Q: What does ML-r²SCAN+rVV10 give for Ac2MgPaCdBr14 (C2/m, #12)?
A: The electron band mass is 8 mₑ.

Task: estimate the ML-r²SCAN+rVV10 result for LiSb3S5 (P21/c).
Answer: electron band mass 0.6 mₑ

Q: What does ML-r²SCAN+U give for Sr2YCu2CoO7 (Fmmm, #69)?
A: The electron band mass is 1.1 mₑ.

Q: What does ML-r2SCAN give for Ge2Sb2PdO10 (Pm, #6)?
A: The electron band mass is 0.6 mₑ.

Task: estimate the ML-r²SCAN+rVV10 result for C8H7O9Nd (P-1, #2).
Answer: electron band mass 5 mₑ

Task: estimate the ML-r²SCAN+U result for Sr3Co2Se2O12 (P1, #1).
Answer: electron band mass 9 mₑ

Task: estimate the ML-r²SCAN+rVV10 result for K2NbF4Br2 (C2/m, #12).
Answer: electron band mass 22 mₑ

Q: What does ML-r²SCAN+rVV10 give for C14H14BrNO2 (Cc, #9)?
A: The electron band mass is 7 mₑ.

Q: What does ML-r2SCAN give for Fr5Zn3Hg2H15 (P-43m, #215)?
A: The electron band mass is 0.6 mₑ.

Task: estimate the ML-r²SCAN+rVV10 result for Ba3Te2Ru4S9 (I4_1/acd, #142).
Answer: electron band mass 2.3 mₑ

Task: estimate the ML-r2SCAN result for AcLaCu2O5 (Pc, #7).
Answer: electron band mass 1.5 mₑ

Task: estimate the ML-r2SCAN result for Li3VO4·6H2O (R3, #146).
Answer: electron band mass 21 mₑ

Task: estimate the ML-r2SCAN result for BaGe4O9 (P321).
Answer: electron band mass 0.4 mₑ

Task: estimate the ML-r2SCAN result for TaH16C30Cl11O3 (Pm, #6).
Answer: electron band mass 6 mₑ

Q: What does ML-r2SCAN give for PaGeO4Cl (C2/m, #12)?
A: The electron band mass is 27 mₑ.

Task: estimate the ML-r²SCAN+U result for VMnGaO5 (Pbam, #55).
Answer: electron band mass 3 mₑ